compound  space group  functional  remark  result
rhombohedral Li2NiMn3O8  R-3m  ML-r2SCAN+U  -  bulk elastic modulus 138 GPa
AgSbO3/NaSbO3 heterojunction on Ba0.5Sr0.5HfO3(001)  -  an ML model of a dielectric-dependent hybrid+SOC  this method failed a lab check  valence band discontinuity ΔEv (positive if higher in AgSbO3) 0.96 eV